* Al$_{2}$Ir$_{3}$Hf [P4/mmm]: ML-r2SCAN meta-GGA incompressibility K 245 GPa
* V$_{2}$ScY$_{2}$K$_{3}$O$_{11}$ [Amm2]: ML-r2SCAN meta-GGA incompressibility K 77 GPa
* Ga$_{2}$RuLa$_{8}$ [C2/m]: ML-r2SCAN meta-GGA incompressibility K 39 GPa
* Cu$_{4}$Sn$_{5}$Sr [I4/mmm]: ML-r²SCAN+rVV10 incompressibility K 70 GPa
* C$_{16}$H$_{16}$Pu$_{2}$O$_{4}$ [P$\bar{1}$]: ML-r²SCAN+rVV10 incompressibility K 14 GPa
* ZnHfErSi$_{2}$ [C2/m]: ML-r2SCAN meta-GGA incompressibility K 115 GPa
* DyPGe$_{2}$ [Immm]: ML-r2SCAN meta-GGA incompressibility K 81 GPa
* WV$_{2}$Sc [Fm$\bar{3}$m]: ML-r2SCAN meta-GGA incompressibility K 141 GPa